Rough figures, taken from calculations and perturbed at random

| crystal | space group | case | functional | remark | result |
|---|---|---|---|---|---|
| ferroelectric orthorhombic HfO2 | - | vacancy left by a missing O atom immediately neighbouring the Hf vacancy | approximate HSE06 | v_Hf(-4) may not be converged; v_Hf can rearrange into a lower defect | binding energy (positive if they attract) (v_Hf(-4) + v_O(+1) → v_Hf–v_O(-3)) 1.66 eV |
| wurtzite GaN | P63mc | N_i interstitial | approximate HSE06 | - | transition level above valence band (+2/+1) 0.45 eV |
| α-quartz SiO2 | - | first-neighbour pair formed by Ge on the Si sublattice and Mg occupying one Si site | approximate HSE06 | the host may rearrange around Ge_Si–Mg_Si(+2); the host may rearrange around Mg_Si(+1); a lower state of Mg_Si(+1) may be missing | binding energy of the +2 complex 0.86 eV |